At the ML-r2SCAN level, tetragonal Zn$_3$Ta$_8$Zr$_4$CaO$_{32}$ in I$\bar{4}$m2 shows a maximum longitudinal g coefficient of 4 mV m/N.
At the ML-r2SCAN+rVV10 and PBEsol+U level, tetragonal Mn$_3$MgSe$_4$ in P$\bar{4}$m2 shows a maximum longitudinal g coefficient of 56 mV m/N.
At the ML-PBEsol+U level, trigonal EuLi$_2$GeO$_4$ in P3$_1$21 shows a maximum longitudinal g coefficient of 22 mV m/N.
At the ML-r2SCAN level, PbY2O4 in Ama2 shows a maximum longitudinal g coefficient of 78 mV m/N.
At the ML-r2SCAN level, tetragonal Ru$_2$GeSiS$_4$ in I$\bar{4}$2m shows a maximum longitudinal g coefficient of 14 mV m/N.
According to ML-r2SCAN, orthorhombic NiGa$_2$O$_4$ (nickel gallium oxide) in Ama2 has a maximum longitudinal g coefficient of 24 mV m/N.
At the ML-PBEsol+U level, tetragonal Sr$_5$O$_4$Te in I$\bar{4}$ shows a maximum longitudinal g coefficient of 87 mV m/N.
At the ML-r2SCAN level, La3AuSnO7 in P63 shows a maximum longitudinal g coefficient of 54 mV m/N.
According to ML-r2SCAN, Ba6Sm2Y2Al2O15 in C2 has a maximum longitudinal g coefficient of 19 mV m/N.
At the ML-r2SCAN level, tetragonal Ca$_2$GeB$_2$O$_7$ in P$\bar{4}$2$_1$m shows a maximum longitudinal g coefficient of 5 mV m/N.
At the ML-r2SCAN+U and HSE06 level, triclinic RhNi$_6$Ga$_2$Cr$_3$O$_{18}$ in P1 shows a maximum longitudinal g coefficient of 25 mV m/N.
According to ML-r2SCAN and HSE06, Ac3Gd5O12 in I212121 has a maximum longitudinal g coefficient of 1 mV m/N.
At the ML-r2SCAN level, monoclinic GaIn$_{14}$Zn$_7$Li$_{14}$S$_{37}$ in Cm shows a maximum longitudinal g coefficient of 64 mV m/N.
According to ML-r2SCAN, tetragonal Al$_4$C$_2$TeS in I$\bar{4}$ has a maximum longitudinal g coefficient of 13 mV m/N.
According to ML-r2SCAN, monoclinic Nb$_2$O$_5$ (niobia) in Cm has a maximum longitudinal g coefficient of 57 mV m/N.
According to ML-r2SCAN, orthorhombic SrGeOS$_2$ in P2$_1$2$_1$2$_1$ has a maximum longitudinal g coefficient of 28 mV m/N.
According to ML-r2SCAN, monoclinic NaCaCu$_2$B$_2$O$_6$F in Cc has a maximum longitudinal g coefficient of 63 mV m/N.
According to ML-r2SCAN, orthorhombic CrZn$_3$N$_4$ in Pmn2$_1$ has a maximum longitudinal g coefficient of 24 mV m/N.
At the ML-r2SCAN+rVV10 and r2SCAN level, monoclinic InGaSe$_3$ in Cc shows a maximum longitudinal g coefficient of 57 mV m/N.
At the ML-r2SCAN level, cubic ordered Al$_{0.125}$Ga$_{0.875}$As in F$\bar{4}$3m shows a maximum longitudinal g coefficient of 19 mV m/N.
According to ML-r2SCAN, tetragonal Al$_4$C$_2$SePo in I$\bar{4}$ has a maximum longitudinal g coefficient of 14 mV m/N.
According to ML-r2SCAN, Li2SrCr2Se5 in P1 has a maximum longitudinal g coefficient of 39 mV m/N.
According to ML-r2SCAN+rVV10 and r2SCAN, hexagonal SnBa$_4$Te$_{12}$As$_6$P$_2$ in P$\bar{6}$2m has a maximum longitudinal g coefficient of 47 mV m/N.
At the ML-r2SCAN level, Mg6Er2Al4O15 in C2 shows a maximum longitudinal g coefficient of 13 mV m/N.